Machine-learning estimates, not calculations

{"compound": "cubic yttrium(III) oxide", "space_group": "Ia-3", "system": "Li interstitial neighboring an O vacancy (Li_i–V_O)", "method": "ML-estimated HSE06", "binding energy (positive if they attract) (v_O(0) + Li_i(0) → v_O–Li_i(0)) [eV]": 0.78}
{"compound": "corundum aluminium oxide", "space_group": "R-3c", "system": "Bi_i diffusion, q = +5", "method": "estimated r²SCAN", "migration barrier [eV]": 4.67}
{"compound": "ordered Hf0.5Zr0.5O2", "space_group": "Pc", "system": "Re replacing Hf neighboring La replacing Zr (Re_Hf–La_Zr), ordered alloy", "method": "estimated HSE06", "binding energy (positive if they attract) (between neutral defects) [eV]": 3.35}
{"compound": "cuprite dicopper oxide", "space_group": "Pn-3m", "system": "Sb_i diffusion, q = +3", "method": "ML-predicted r²SCAN", "migration barrier [eV]": 0.84}